Approximate values: calculated results with some random noise added.

For a substitutional nitrogen impurity at the oxygen site paired with a substitutional nitrogen impurity at the oxygen site in rock-salt MgO (remark: N_O–N_O(+4) may not be converged), approximate HSE gives the transition level ε(4+/3+) measured down from the CBM as 6.61 eV.
If approximate HSE is used for a substitutional aluminum impurity at the zirconium site paired with a substitutional aluminum impurity at the zirconium site in baddeleyite (ZrO2), the resulting binding energy of the complex (neutral pair from neutral constituents, > 0 is attractive) is about 1.8 eV.
The approximate r²SCAN data give the barrier to migration along the (0 0 1) plane for Li migration by the vacancy mechanism in BeO (P63mc, wurtzite, on Be's site, paired with a vacancy of Be, charge -3) (remark: The guest and the vacancy have formal charges of one sign, so they may repel, and be kept together only by the definition) as 1.91 eV.
For interstitial Br at the Si/Si0.75Ge0.25(001) interface (1.66×10¹⁴ atoms/cm²) (remark: the alloy is an ordered stand-in), the impurity energy at the interface relative to the Si interior at the approximate r²SCAN level of theory is -0.05 eV.
